Neural-network predictions for possibly hypothetical materials (not first-principles results).

## intermetallic NbPtSn (No. 186)
ML-DFT (r2SCAN) results
Debye temperature of the mean phonon frequency: 258 K

## aluminum titanium oxide Al4TiO8 (No. 12)
ML-DFT (r2SCAN) results
Debye temperature of the mean phonon frequency: 917 K

## magnesium mercury zinc selenide Mg2HgZnSe4 (No. 121)
ML-r²SCAN+rVV10 results
Debye temperature of the mean phonon frequency: 309 K

## strontium barium gallium oxide SrBaGa4O8 (No. 44)
ML-DFT (r2SCAN) results
Debye temperature of the mean phonon frequency: 648 K

## niobium germanide Nb5Ge4 (No. 92)
ML-DFT (r2SCAN) results
Debye temperature of the mean phonon frequency: 348 K

## magnesium tungstate (No. 13)
ML-r²SCAN+U results
Debye temperature of the mean phonon frequency: 785 K

## barium palladium hydride BaPd2H2 (No. 164)
ML-DFT (r2SCAN) results
Debye temperature of the mean phonon frequency: 747 K

## intermetallic Y6Ga2Al (No. 71)
ML-DFT (r2SCAN) results
Debye temperature of the mean phonon frequency: 251 K